{"formula": "Ga₂Si₆Mn₃", "sg": "C2/m", "xc": "ML-r2SCAN meta-GGA", "mean sound speed [km/s]": 4.50}
{"formula": "CdHo2O4", "sg": "Fd-3m", "xc": "ML-r2SCAN meta-GGA", "hole polaron binding [meV]": 248}
{"formula": "Fe₉SiNi₉As", "sg": "P3̄m1", "xc": "ML-r2SCAN meta-GGA", "size of the spin polarisation at Fermi level [%]": 50.3}
{"formula": "Cu6AgGa6", "sg": "Immm", "xc": "ML-r2SCAN meta-GGA", "interband ε2 (0.5 eV)": 121}
{"formula": "OsSeS", "sg": "P213", "xc": "ML-r2SCAN meta-GGA", "largest longitudinal d [pC/N]": 0.0}
{"formula": "K₂ZnGe₂O₆", "sg": "C222₁", "xc": "ML-r2SCAN meta-GGA", "largest thickness coupling k2 [%]": 0.65}
{"formula": "NbNiZn₂", "sg": "Cmcm", "xc": "ML-r2SCAN meta-GGA", "absorption of a small sphere in water (700 to 1350 nm) [μm²/μm³]": 3.89}
{"formula": "Tl₂Pb₂Se₃", "sg": "C2/m", "xc": "ML-r2SCAN+rVV10", "volume [Å³/atom]": 30.2}
{"formula": "LaOF(100) [P4/nmm] on top of LiOH(001) [P4/nmm]", "xc": "ML-r2SCAN+rVV10", "interface dipole [eV]": 0.77}
{"formula": "OsAl₃Ge", "sg": "R3̄m", "xc": "ML-r2SCAN meta-GGA", "cohesive energy [eV/atom]": 4.79}
{"formula": "Al₂AuHfSe₅", "sg": "Cmc2₁", "xc": "ML-r2SCAN+rVV10", "cohesive energy [eV/atom]": 4.46}
{"formula": "Sr2Mg2CuAs3", "sg": "P63/mmc", "xc": "ML-r2SCAN meta-GGA", "vibrational free energy (600 K) [meV/atom]": -164}
{"formula": "Ac2(SN2)3", "sg": "R-3c", "xc": "ML-r2SCAN meta-GGA", "electron mass (along c) [m_e]": 1.36}
{"formula": "Mg₄Rh₅Ir", "sg": "P4/mmm", "xc": "ML-r2SCAN meta-GGA", "resistivity times mean free path along best axis [×10⁻¹⁶ Ω m²]": 7.9}
{"formula": "Na₃Ag₃CdCl₈", "sg": "R3̄m", "xc": "ML-r2SCAN shifted to the HSE06 gap", "Abbe number": 38.7}
{"formula": "UFe₂FP", "sg": "I4mm", "xc": "ML-r2SCAN meta-GGA", "hydrostatic bulk modulus [GPa]": 100}